Estimated by a model fitted to DFT

We ran ML-r2SCAN+rVV10 on tetragonal RbAgO(110) grown on tetragonal SnF$_{4}$(001) and found that its work of interfacial separation is 0.5 J/m^2. When hexagonal MoC(10$\bar{1}$0) grown on A15 Nb$_{3}$Au(100) is calculated with ML-r2SCAN+rVV10, the work of interfacial separation is 4.6 J/m^2. When P63/mmc Ti2AlN(10-10) on P4/mmm FePt(001) is calculated with ML-r2SCAN+rVV10, the work of interfacial separation is 3 J/m^2. When tetragonal TiGa$_{3}$(112) grown on kagome CoSn(10$\bar{1}$0) is calculated with ML-r2SCAN+rVV10, the work of interfacial separation is 2.6 J/m^2. When orthorhombic Ca$_{3}$AsN(100) grown on half-Heusler LiZnN(110) is calculated with ML-r2SCAN+rVV10, the work of interfacial separation is 1.4 J/m^2. When CaCu5-type YCo$_{5}$(0001) grown on cubic Ca(111) is calculated with ML-r2SCAN+rVV10, the work of interfacial separation is 2.7 J/m^2. We ran ML-r2SCAN+rVV10 on Zn(0001) on B2O3(01−11) (trigonal boria structure) (remark: this method failed a lab check: a work of adhesion's change between two substrates) and found that its work of separation (WoS) is 0.3 J/m^2. We ran ML-r2SCAN+rVV10 on hexagonal Tc(10$\bar{1}$0) grown on L12 VRh$_{3}$(100) and found that its work of interfacial separation is 5.6 J/m^2.